layered boron nitride-type BN (0001) covered by K (110) was studied in ML-r2SCAN+rVV10 with HSE06 band edges, where its E_c − E_F at the interface equals 1.13 eV. A v(O) center in Gd2O3 in Cmc21, #36 was studied in ML-r2SCAN with HSE06 band edges (remark: further charges may be stable), where its (0/−) charge transition level above the VBM equals 4.81 eV. A Pb(i) center in Pb3(BO3)2 in C2/m, #12 (at the allowed chemical potentials that minimize its formation energy) was studied in ML-r2SCAN with HSE06 band edges (remark: further charges may be stable), where its energy of defect formation with the Fermi level at the gap centre equals 1.77 eV. Within ML-r2SCAN+U, CaMo4S12 in P1, #1 is found to have a bulk modulus B_0 of 30.0 GPa. Within ML-r2SCAN+U, Ba8U6Ti11O38 in P21, #4 is found to have a bulk modulus B_0 of 146 GPa. Within ML-r2SCAN+rVV10, 2L-BiSbTe3 (remark: this method failed a lab check) is found to have a work of separation W_sep of 0.308 J/m2. The (010) surface of Na2Se in Cmcm was studied in ML-DFT (r2SCAN), where its fluorine adsorption energy calculated with the r²SCAN functional equals 0.21 eV. F migration by the interstitial mechanism in ZnF2 in I41/amd (charge: -1, path: the easiest) was studied in ML-r2SCAN on a learned potential's paths, where its E_m equals 0.04 eV. ML ZrS3 in contact with TiTe2 was studied in ML-r2SCAN+rVV10 with HSE06 band edges (remark: this method failed a lab check), where its E_c − E_F at the interface equals 0.34 eV. Within ML-DFT (PBEsol), La2GdSbO7 in R32 is found to have an estimated E_gap of 3.18 eV. Within ML-DFT (r2SCAN), Ba3SrPd2Te9 in R-3m, #166 is found to have a plasma energy ħω_p of 2.58 eV. Within ML-DFT (r2SCAN), the Ba2IrO3N (031) surface in Immm, #71 is found to have a specific surface energy of 0.86 J/m2. ZrNi2Ga on ZnS(001) was studied in ML-DFT (r2SCAN), where its interface energy E_int equals -0.12 J/m2. the CaMg6B12C18 (103) surface in I-4m2, #119 (from the bulk band edges) was studied in ML-hybrid DFT (HSE06), where its ionisation energy equals 4.49 eV. A Zr(La) center in KLaTe2 in R-3m, #166 was studied in ML-DD-RSH-CAM (remark: further charges may be stable), where its (+/0) charge transition level above the VBM equals 1.91 eV. B-terminated VB2 (0001) covered by TiAl (101) was studied in ML-r2SCAN+rVV10 (remark: this method failed a lab check), where its W_sep equals 4.79 J/m2. Within ML-DFT (r2SCAN), Ti-Si-Zr glass (33 at.% Si and 18 at.% Zr, balance Ti) (remark: a learned potential made the glass) is found to have a formation energy of -0.48 eV/atom. amorphous Sn34Zr26Zn24In16 oxide was studied in ML-r2SCAN+rVV10 (remark: a learned potential made the glass), where its formation energy equals -2.26 eV/atom. amorphous Hf-Si-O (cation ratio Hf:Si = 57:43) was studied in ML-r2SCAN+rVV10 (remark: a learned potential made the glass), where its Young's modulus equals 101 GPa. a film of CaAl2 on Cd2SeTe (110) was studied in ML-r2SCAN with HSE06 band edges (remark: this method failed a lab check), where its E_c − E_F at the interface equals -0.36 eV. Sr7MnHg7C14O43 in P-1, #2 was studied in ML-GW (G0W0@r2SCAN), where its estimated E_gap equals 3.41 eV. Within ML-r2SCAN+U, Mg14CoMnO16 in Pmmm is found to have an electron band mass of 20.6 mₑ. Within ML-r2SCAN with HSE06 band edges, Li on B's site in BaB2S3O13 in Pnma (in the growth that favours it most) (remark: further charges may be stable) is found to have an energy of defect formation with the Fermi level at the gap centre of -0.50 eV. Within ML-DFT (r2SCAN), Sn solute in Au at 750 K is found to have a segregation free energy at grain boundaries (ΔF_seg) of -0.32 eV. A S(Br) center in Y3O4Br in Cmcm, #63 was studied in ML-hybrid DFT (HSE06) (remark: further charges may be stable), where its (+/0) charge transition level above the VBM equals 0.78 eV. Within ML-r2SCAN+U, MoS3 in P2/c, #13 is found to have a bulk modulus B_0 of 31.0 GPa. Within an ML model of a dielectric-dependent hybrid + SOC, β-Ga1.75In0.25O3/β-In0.5Al1.5O3, coherently strained to (010)-oriented β-AlGaO3 (remark: this method failed a lab check) is found to have a valence band lineup (first layer measured from the second layer) of 0.22 eV. bilayer ZrPO4 was studied in ML-r2SCAN+rVV10 (remark: this method failed a lab check), where its work of separation W_sep equals 0.378 J/m2. Within ML-RPBE, the MgPr2PdO5 (101) surface in P4/mbm, #127 is found to have an energy of carbon adsorption with the revised Perdew–Burke–Ernzerhof (RPBE) functional of 3.21 eV. Within ML-r2SCAN+rVV10, K3YSb2Te6 in C2/m, #12 is found to have an electron band mass of 0.40 mₑ. Within an ML model of the study of adsorption in HSE06+D4 (starting from r2SCAN+rVV10's structures), the Cs3Ce3Mg9Ti2Se10S9 (001) surface in P-1, #2 is found to have a HSE06-D4 adsorption energy of CO of -0.26 eV. CsCuHfSe3 in Cmcm, #63 was studied in ML-DFT (r2SCAN), where its r2SCAN-BTE orientationally averaged lattice thermal conductivity at 300 K in the isotopically pure limit equals 1.67 W m-1 K-1.